Estimates for ideal, clean interfaces

Calculations on Ni3Sn4(100) [C2/m]/Hf(0001) [P6_3/mmc] with ML-r²SCAN+rVV10 yield a work of separation of 3.66 J/m².
With ML-r²SCAN+rVV10, we obtain for SiTe2(0001) [P-3m1]/NbIr3(100) [Pm-3m] a work of separation of 2.9 J/m².
With ML-r²SCAN+rVV10, we obtain for SiO2(100) [P4_12_12]/RbAu(110) [Pm-3m] a work of separation of 1.82 J/m².
With ML-r²SCAN+rVV10, we obtain for HfW2(111) [Fd-3m]/CoPt(101) [P4/mmm] a work of separation of 5.22 J/m².
Calculations on Im-3m Li(110) on P63mc ZnO(10-10) with ML-r²SCAN+rVV10 (remark: this method failed a lab check: work of separation) yield a work of separation of 1.74 J/m².
With ML-r²SCAN+rVV10, we obtain for PtCoO2(01-12) [R-3m]/BaS3(101) [P-42_1m] (remark: this method failed a lab check: work of separation) a work of separation of 0.89 J/m².
With ML-r²SCAN+rVV10, we obtain for Y(0001) on Li-ended LiAlO2(101) (γ-LiAlO2 structure) (remark: this method failed a lab check: a work of adhesion's change between two substrates) a work of separation of 1 J/m².
With ML-r²SCAN+rVV10, we obtain for CuAu(110) [P4/mmm]/TiH2(101) [I4/mmm] a work of separation of 2.15 J/m².
Calculations on Bi(0001) on YB-ended YB2(11−21) (aluminium diboride structure) with ML-r²SCAN+rVV10 (remark: this method has passed no lab check, and failed one on pairs that react) yield a work of separation of 0.98 J/m².
Calculations on Ir(111) on MoC(10−10) (tungsten carbide structure) with ML-r²SCAN+rVV10 (remark: this method has passed no lab check, and failed one on pairs that react) yield a work of separation of 4.76 J/m².
With ML-r²SCAN+rVV10, we obtain for I-43d Y2C3(100) on P63/mmc Be(0001) a work of separation of 2.11 J/m².
Calculations on FeSn(10-10) [P6/mmm]/ZrIr3(100) [Pm-3m] with ML-r²SCAN+rVV10 yield a work of separation of 3.87 J/m².
With ML-r²SCAN+rVV10, we obtain for the ReO3(110)–Cr(110) interface (remark: this method has passed no lab check, and failed one on pairs that react) a work of separation of 2.44 J/m².
Calculations on LaMg(110) [Pm-3m]/SrTiO3(100) [Pm-3m] with ML-r²SCAN+rVV10 (remark: this method failed a lab check: work of separation) yield a work of separation of 2.2 J/m².
Calculations on TiRu(100) [Pm-3m]/AgInO2(01-12) [R-3m] with ML-r²SCAN+rVV10 (remark: this method failed a lab check: work of separation) yield a work of separation of 3.14 J/m².
With ML-r²SCAN+rVV10, we obtain for MoO2(100) [P2_1/c]/Au(100) [Fm-3m] a work of separation of 1.12 J/m².
Calculations on Sr(0001) [P6_3/mmc]/CaMg2Sb2(0001) [P-3m1] with ML-r²SCAN+rVV10 (remark: this method failed a lab check: work of separation) yield a work of separation of 0.87 J/m².
With ML-r²SCAN+rVV10, we obtain for K(100) [Im-3m]/NdMg2(100) [Fd-3m] a work of separation of 0.68 J/m².
With ML-r²SCAN+rVV10, we obtain for I-42m Cu2HgSiTe4(001) on Fm-3m BaO(100) a work of separation of 0.63 J/m².
With ML-r²SCAN+rVV10, we obtain for FeAl6(001) [Cmcm]/PbTi3O7(001) [P2_1/m] (remark: this method failed a lab check: work of separation) a work of separation of 1.86 J/m².
Calculations on the SnO2-terminated BaSnO3(001)–W(110) interface with ML-r²SCAN+rVV10 (remark: this method failed a lab check: a work of adhesion's change between two substrates) yield a work of separation of 2.64 J/m².
With ML-r²SCAN+rVV10, we obtain for Hf3AlN(001) [Cmcm]/La2GeI2(0001) [R-3m] (remark: this method failed a lab check: work of separation) a work of separation of 0.68 J/m².
With ML-r²SCAN+rVV10, we obtain for ThRh3(100) [Pm-3m]/Ba3In2O6(001) [I4/mmm] (remark: this method failed a lab check: work of separation) a work of separation of 2.03 J/m².
Calculations on TbHg(110) [Pm-3m]/TiAl3(001) [I4/mmm] with ML-r²SCAN+rVV10 yield a work of separation of 2.63 J/m².
Calculations on the Co-terminated CoSi(111)–Al(001) interface with ML-r²SCAN+rVV10 (remark: this method has passed no lab check, and failed one on pairs that react) yield a work of separation of 2.71 J/m².
With ML-r²SCAN+rVV10, we obtain for Pd(110) [Fm-3m]/CaTiO3(100) [Pnma] (remark: this method failed a lab check: work of separation) a work of separation of 1.37 J/m².
With ML-r²SCAN+rVV10, we obtain for Hf2S(0001) [P6_3/mmc]/TaAs2(20-1) [C2/m] a work of separation of 3.96 J/m².
With ML-r²SCAN+rVV10, we obtain for HoTl(110) [Pm-3m]/Hf3Si2(100) [P4/mbm] a work of separation of 2.71 J/m².
Calculations on TaS2(0001) [P6_3/mmc]/ScPt3(100) [Pm-3m] with ML-r²SCAN+rVV10 yield a work of separation of 2.31 J/m².
Calculations on YbIn(100) [Pm-3m]/YB2(11-20) [P6/mmm] with ML-r²SCAN+rVV10 yield a work of separation of 2.65 J/m².
Calculations on AlInN2(100) [Pmc2_1] [wurtzite (11-20)]/AgCl(110) [Fm-3m] with ML-r²SCAN+rVV10 yield a work of separation of 1.36 J/m².
Calculations on V3B2(110) [P4/mbm]/CsN3(110) [I4/mcm] with ML-r²SCAN+rVV10 (remark: this method failed a lab check: work of separation) yield a work of separation of 0.44 J/m².